Surrogate-model predictions

ML-predicted HSE06 run on polar orthorhombic HfO2, Si on the Hf sublattice paired with the P_Hf substitutional defect at nearest-neighbour distance (remark: shallow levels aren't counted) finished: transition level above valence band (-1/-3) = 5.08 eV
ML-HSE06 run on wurtzite BeO, B_Be-C_O pair (remark: shallow levels aren't counted) finished: +5/+4 charge-state transition energy above the VBM = 0.34 eV
surrogate HSE06 run on wurtzite ZnO, nearest-neighbor pair of interstitial iron and aluminum substituting for zinc (remark: shallow levels aren't counted) finished: E(+3/+2) − E_VBM = 0.84 eV
ML-HSE06 run on orthorhombic Si2N2O, complex of C in place of one Si atom and substitutional Se on the O sublattice (remark: shallow levels aren't counted) finished: transition level above valence band (0/-2) = 5.18 eV
estimated HSE06 run on cubic BAs, first-neighbour pair formed by Mg occupying one B site and the As_B substitutional defect (remark: shallow levels aren't counted) finished: transition level above valence band (+1/0) = 1.27 eV
ML-estimated HSE06 run on 4H-SiC, Bi_Si-Li_i pair (remark: shallow levels aren't counted) finished: (+2/0) level measured from the valence band maximum = 1.82 eV
ML-estimated HSE06 run on BN in F-43m, C_B-Na_B complex (remark: shallow levels aren't counted) finished: transition level above valence band (+1/0) = 0.75 eV
surrogate HSE06 run on diamond cubic Si in Fd-3m, one N atom in an interstitial position adjacent to one Co atom in an interstitial position (remark: shallow levels aren't counted) finished: transition level above valence band (+1/0) = 0.19 eV
ML-estimated HSE06 run on beta-Si3N4, Y at a site normally held by Si as a nearest neighbour of the Si vacancy (remark: shallow levels aren't counted) finished: position of the 0/-1 level above the VBM = 1.35 eV
estimated HSE06 run on zinc-blende AlAs, extra, interstitial nickel atom beside copper in place of one aluminum atom (remark: shallow levels aren't counted) finished: thermodynamic charge transition level (-1/-2) from the valence band = 1.37 eV
surrogate HSE06 run on monoclinic ZrO2 in P21/c, In_Zr-Ti_Zr complex (remark: shallow levels aren't counted) finished: location of ε(+1/0) above the valence band edge = 0.49 eV
surrogate HSE06 run on ZrSiO4 in I41/amd, interstitial lithium beside fluorine substituting for oxygen (remark: shallow levels aren't counted) finished: +2/0 charge-state transition energy above the VBM = 4.76 eV
estimated HSE06 run on ceria (CeO2) in Fm-3m, extra Co atom between lattice sites and P at a site normally held by Ce side by side (remark: shallow levels aren't counted) finished: E(+3/+2) − E_VBM = 2.05 eV
estimated HSE06 run on InGaZnO4 in P2/m, Br on O's site next to Li on Zn's site, an ordered alloy (remark: shallow levels aren't counted) finished: +2/+1 charge-state transition energy above the VBM = 0.59 eV
estimated HSE06 run on theta-Al2O3, 1NN complex of Fe at a site normally held by Al with Mo on the Al sublattice (remark: shallow levels aren't counted) finished: 0/-1 charge-state transition energy above the VBM = 4.26 eV
ML-estimated HSE06 run on wurtzite GaN, F on N's site next to Si on N's site (remark: shallow levels aren't counted) finished: E(+3/+2) − E_VBM = 0.35 eV
ML-estimated HSE06 run on α-quartz SiO2, nearest-neighbor pair of Te at an O site and As on the Si site (remark: shallow levels aren't counted) finished: +1/-1 ionization level above the VBM = 4.37 eV
estimated HSE06 run on cubic diamond (C), Cu on C's site next to Se on C's site (remark: shallow levels aren't counted) finished: position of the +1/0 level above the VBM = 2.03 eV
ML-predicted HSE06 run on ZB GaAs, 1NN complex of the F-on-As substitution with the H_i defect (remark: shallow levels aren't counted) finished: thermodynamic charge transition level (+1/-1) from the valence band = 1.13 eV
estimated HSE06 run on anatase TiO2 in I41/amd, Fe_i interstitial beside carbon at an oxygen site (remark: shallow levels aren't counted) finished: ε(+2/-1) referenced to the valence band edge = 3.22 eV
ML-estimated HSE06 run on wurtzite AlN in P63mc, single Mn atom replacing Al next to Ti at a site normally held by Al (remark: shallow levels aren't counted) finished: -1/-2 level, VBM-referenced = 5.53 eV
ML-estimated HSE06 run on rutile GeO2, complex of As replacing a Ge atom and Ca at a Ge site (remark: shallow levels aren't counted) finished: location of ε(0/-1) above the valence band edge = 0.99 eV
ML-HSE06 run on 2H-WSe2, single Be atom replacing W paired with the N-on-Se substitution at nearest-neighbour distance (remark: shallow levels aren't counted) finished: transition level for -1/-2 relative to the VBM = 0.75 eV
ML-estimated HSE06 run on CuAu-I ordered InGaAs2 in P-4m2, P_As-V_In complex, an ordered alloy (remark: shallow levels aren't counted) finished: thermodynamic charge transition level (+1/0) from the valence band = 0.04 eV
ML-HSE06 run on bixbyite In2O3 in Ia-3, complex of an Al_In substitution and substitutional Li on the In sublattice (remark: shallow levels aren't counted) finished: (-1/-2) level measured from the valence band maximum = 1.48 eV
surrogate hybrid DFT (HSE06) run on Ge-I, lattice vacancy complexed with an interstitial vanadium atom (remark: shallow levels aren't counted) finished: ε(+/-) − Ev = 0.09 eV
estimated HSE06 run on zinc-blende SiGe in F-43m, Sb on the Si sublattice as a nearest neighbour of substitutional Pt on the Ge site, an ordered alloy (remark: shallow levels aren't counted) finished: 0/-1 level relative to the VBM = 0.65 eV
ML-estimated HSE06 run on zinc-blende GaP in F-43m, first-neighbour pair formed by a single O interstitial and As occupying one Ga site (remark: shallow levels aren't counted) finished: transition level above valence band (+2/+1) = 0.8 eV
ML-HSE06 run on HfZrO4 in Pc, 1NN complex of a single N interstitial with Y on the Zr sublattice, an ordered alloy (remark: shallow levels aren't counted) finished: E(+3/+2) − E_VBM = 0.65 eV
ML-estimated HSE06 run on monoclinic Ga2O3, interstitial Mn atom and the H interstitial on neighbouring sites (remark: shallow levels aren't counted) finished: ε(+3/+2) referenced to the valence band edge = 2.18 eV
surrogate HSE06 run on bulk 2H-MoS2, one Mn atom in an interstitial position directly beside the Nb-on-Mo substitution (remark: shallow levels aren't counted) finished: transition level above valence band (+1/0) = 1.25 eV